Surrogate-model predictions

surrogate r2SCAN+rVV10 run on RbI(110) (Fm-3m) with an AlNbO4(110) (C2/m) overlayer finished: work of separation = 0.58 J/m²